formula  functional  remark  n-type barrier height [eV]
P63/mcm Hf5Si3(10-10) on F-43m AlSb(110)  ML-r²SCAN+rVV10 with HSE06 band edges  this method failed a lab check  0.95